Output of a DFT surrogate for materials that may not exist (not first-principles results):

cubic La<sub>12</sub>Ni<sub>6</sub>Sn (space group Im-3) by ML-r²SCAN -> interband ε2 (1 eV) 42.5
orthorhombic Ba<sub>4</sub>Au<sub>3</sub>In (space group Pmm2) by ML-r²SCAN -> interband ε2 (1 eV) 25.6
Ti2CoGa (space group P4/mmm) by ML-r²SCAN -> interband ε2 (1 eV) 30.9
hexagonal Mg<sub>4</sub>Rh<sub>2</sub>AlSi (space group P-6m2) by ML-r²SCAN -> interband ε2 (1 eV) 14.4
La3AlCa4 (space group P4/mmm) by ML-r²SCAN -> interband ε2 (1 eV) 37.1
VRh2Zn (space group Pmmm) by ML-r²SCAN -> interband ε2 (1 eV) 37.1
ZnInGa10Ir12 (space group P-4m2) by ML-r²SCAN -> interband ε2 (1 eV) 23.1
tetragonal Ba<sub>2</sub>AgZn<sub>3</sub>Sn<sub>4</sub> (space group P4/nmm) by ML-r²SCAN -> interband ε2 (1 eV) 17.8